Typical value at room temperature, ML-estimated energy gap of K2In3AgS6: 2.15 eV
Parameter used for CaMg1.9Zn0.1N2 — ML-estimated band gap: 3.88 eV
Product: Ag5AsS4Br0.02Cl1.98
ML-estimated energy gap: 2.4 eV
thallium(III) bromide? ML-estimated E_g is 2.31 eV.
Chapter 3 focuses on Ag8SiSe5.3S0.7, with an ML-estimated fundamental gap of 0.72 eV.
Panel (b): Ba0.4Cd0.6Te, room-temperature ML-estimated fundamental band gap 1.34 eV.
Input parameters for GdFe2ClO4: ML-estimated bandgap = 1.83 eV
The room-temperature ML-estimated band gap energy for Rb3TaS4 is approximately 4.05 eV.